These calculated values have been blurred a little, so none is exact

Ge_Al–Y_Al in α-aluminum oxide was studied in approximate HSE06, where its binding energy Eb (isolated defects minus complex) for Ge_Al⁺¹ + Y_Al⁰ ⇌ (Ge_Al–Y_Al)⁺¹ equals 0.95 eV.
O_C–Hᵢ in 4H-silicon carbide was studied in approximate HSE06, where its binding energy Eb (isolated defects minus complex) for neutral defects equals 2.21 eV.
B hopping between interstitial positions in polar orthorhombic hafnia (triply positive) was studied in approximate HSE06, where its energy barrier for migration along [0 0 1] equals 1.08 eV.
Within approximate r2SCAN, Pt hopping between interstitial positions in silicon (net charge 0) is found to have a migration barrier for 3D percolation of 0.45 eV.
Ge_Al–Hf_Al in aluminum nitride was studied in approximate HSE06, where its binding energy Eb (isolated defects minus complex) for neutral defects equals 1.32 eV.
C on Si's site in α-quartz SiO2 [P3221] was studied in approximate HSE06 (remark: some electrons of C_Si(-2) may be the host's own; the host may rearrange around C_Si(-2)), where its trap level Et − Ev (-2/0) equals 7.76 eV.
Within approximate HSE06, C_O–La_Zr in monoclinic zirconium dioxide [P2₁/c, monoclinic] is found to have a trap level Et − Ev (-1/0) of 3.24 eV.
B_Ga–F_N in gallium nitride was studied in approximate HSE06, where its binding energy Eb (isolated defects minus complex) for neutral defects equals 0.7 eV.
Within approximate HSE06, Be_B–V_N in h-boron nitride is found to have a trap level Et − Ev (-1/0) of 4.27 eV.
Within approximate HSE06, C_O–Li_Ga in beta-gallium(III) oxide [C2/m, monoclinic] (remark: C_O–Li_Ga(-2) has rearranged away from the named sites) is found to have a binding energy Eb (isolated defects minus complex) for C_O⁰ + Li_Ga⁻² ⇌ (C_O–Li_Ga)⁻² of -0.42 eV.
Within approximate HSE06, Si_N–Hᵢ in beta-silicon nitride is found to have a binding energy Eb (isolated defects minus complex) for Si_N⁻¹ + Hᵢ⁻¹ ⇌ (Si_N–Hᵢ)⁻² of -0.03 eV.